Neural-network predictions for known or invented materials

| Compound | Space group | System | Theory | Remark | Trap level Et − Ev (1+/0) [eV] |
|---|---|---|---|---|---|
| CaSrZn2O2Se2 | P3m1 | O vacancy | ML-HSE06 | further charges may be stable | 1.69 |
| Ag4P2S7 | No. 15 | S-site Br | ML-HSE06 | further charges may be stable | 1.39 |
| CdTe | P6422 | I on Te's site | ML-r2SCAN+rVV10 with HSE06 band edges | further charges may be stable | 0.92 |
| Ca4ZrN4 | No. 2 | Zr-site Mn | ML-HSE06 | further charges may be stable | 0.93 |
| AgBiS2 | No. 166 | H interstitial | ML-DD-RSH-CAM | further charges may be stable | 1.05 |
| CuZnF5 | No. 15 | Zn-on-F antisite | ML-r2SCAN with HSE06 band edges | further charges may be stable | 2.19 |
| BeCrO4 | No. 63 | O vacancy | ML-DD-RSH-CAM | further charges may be stable | 3.83 |
| K2LiAlH6 | No. 166 | K-site Ca | ML-r2SCAN with HSE06 band edges | further charges may be stable | 3.57 |
| Ba2Sr3Nb10O30 | No. 1 | Ba-site Zr | ML-HSE06 | further charges may be stable | 3.73 |
| RbKS | No. 62 | K vacancy | ML-r2SCAN+rVV10 with HSE06 band edges | further charges may be stable | 0.43 |
| ZnP2 | No. 98 | P vacancy | ML-HSE06 | further charges may be stable | 1.16 |
| La2Zr2O7 | No. 227 | La-site Hf | ML-HSE06 | further charges may be stable | 4.83 |
| Y3AsSe3 | Pm-3m | Mo on As's site | ML-r2SCAN with HSE06 band edges | further charges may be stable | 0.42 |
| KInSe2 | Pna21 | Se on In's site | ML-r2SCAN+rVV10 with HSE06 band edges | further charges may be stable | 0.90 |
| NaBa2GaSe4 | No. 62 | Na-on-Ba antisite | ML-r2SCAN with HSE06 band edges | further charges may be stable | 0.40 |
| MgZn2Se3 | Cc | Co on Zn's site | ML-r2SCAN with HSE06 band edges | further charges may be stable | 0.14 |